Within ML-r²SCAN with HSE06 band edges, Se_{i} in ordered Sn0.5Si0.5Se (Pmc2_1) (at the chemical potential limit most favorable to the defect) (remark: further charges may be stable) is found to have a defect formation energy at mid-gap of 1.83 eV.
Within an ML model of the study of a defect (r²SCAN, against HSE06's band edges), Ag_{i} in SrSiO3 (C2/c) (remark: further charges may be stable) is found to have a defect formation energy at mid-gap under the most favorable growth conditions of 1.89 eV.
Within ML-r²SCAN with HSE06 band edges, Cu on Sn's site in Cu2ZnSnS4 (P-42c) (in the growth that favours it most) (remark: further charges may be stable) is found to have a defect formation energy at mid-gap of 1.32 eV.
Within an ML model of the study of a defect (r²SCAN, against HSE06's band edges), Al on Si's site in Cd2SnSiP4 (I-4) (remark: further charges may be stable) is found to have a defect formation energy at mid-gap under the most favorable growth conditions of 0.18 eV.
F_{Se} in Na6ZnCd2Si3Se12 (R-3m) (at the chemical potential limit most favorable to the defect) was studied in ML-r²SCAN+rVV10 with HSE06 band edges (remark: further charges may be stable), where its defect formation energy at mid-gap equals 0.69 eV.
Within an ML model of the study of a defect (r²SCAN, against HSE06's band edges), N_{O} in Ti2Sn3O10 (Cmm2) (remark: further charges may be stable) is found to have a defect formation energy at mid-gap under the most favorable growth conditions of 2.83 eV.
Within ML-r²SCAN+rVV10 with HSE06 band edges, Au_{Cd} in ordered Zn0.25Cd0.75Te (P-43m) (at the chemical potential limit most favorable to the defect) (remark: further charges may be stable) is found to have a defect formation energy at mid-gap of 0.54 eV.
F_{Te} in MoTe2 (R3m) (at the chemical potential limit most favorable to the defect) was studied in ML-r²SCAN+rVV10 with HSE06 band edges (remark: further charges may be stable), where its defect formation energy at mid-gap equals 1.72 eV.